Values estimated by a neural network (not calculations)

[ML-r2SCAN meta-GGA] Ba9Zr3Cu3TeO3 (P4/nmm): incompressibility = 32.9 GPa
[ML-r2SCAN meta-GGA] ScAs/AlN (101̄0) Schottky contact: interfacial energy γ = 2.12 J m⁻²
[ML-r2SCAN meta-GGA] TiIn2 (C2/m), (100) surface: E_surf = 0.88 J m⁻²
[ML-r2SCAN meta-GGA] amorphous Si60Ti20Sr20 oxynitride with 38% N (remark: a learned potential made the glass): predicted band gap (tail states included) = 2.21 eV